At the ML-r2SCAN+rVV10 with HSE06 band edges level, Re(0001) in contact with CaZrO₃(001) shows an electron barrier height of 1.64 eV.